Estimates from a network trained on simulations for real and hypothetical materials:

BaSm2PtO5 (P4/mbm, no. 127), N_O; ML-HSE06 hybrid DFT (remark: further charges may be stable; 4f levels left out); transition level above valence band (0/-1) 1.47 eV